Mn6CoS6O in P42/ncm by ML-r²SCAN+U and HSE06 -> static εr 10
La2Sn2O7 in P-1 by ML-r2SCAN -> static εr 16
Gd2Tc2O7 in C2/m by ML-r²SCAN and HSE06 -> static εr 19
Ba2RuO5 in I4mm by ML-r2SCAN -> static εr 12
Nb2O5 in I4/m by ML-r2SCAN -> static εr 27
RbVI3ClO in P-6m2 by ML-r2SCAN -> static εr 13
Li5Zr4Nb5GeO25 in P1 by ML-r2SCAN -> static εr 30
SrCaFe(PO4)2 in P-1 by ML-r²SCAN+U and HSE06 -> static εr 9
CaTmAlO4 in I4mm by ML-r2SCAN -> static εr 23
Ga4SiS4 in I-4 by ML-HSEsol -> static εr 10
Au2GeSe5 in P21/c by ML-r2SCAN -> static εr 11
BaFe6As4O20 in Pm by ML-r²SCAN+U and HSE06 -> static εr 13